Machine-learning estimates, not calculations

crystal & space group & system & method & remark & result \\
\hline
alpha-Al2O3 & R-3c & C_O-Li_i pair & estimated HSE06 & - & E_B (neutral) 5.37 eV \\
InGaZnO4 & P2/m & one O atom in an interstitial position in the first coordination shell of Hf on the Zn sublattice, an ordered alloy & ML-predicted HSE06 & shallow levels aren't counted & location of ε(+2/0) above the valence band edge 1.78 eV \\
C & Fd-3m & F_i-O_i complex & ML-estimated HSE06 & - & binding energy for all-neutral constituents 1.63 eV \\
4H-SiC & P63mc & S on Si's site next to vanadium (V, which isn't a vacancy) on Si's site & ML-HSE06 & - & binding energy of the complex (EF at the CBM, positive = bound) 0.56 eV \\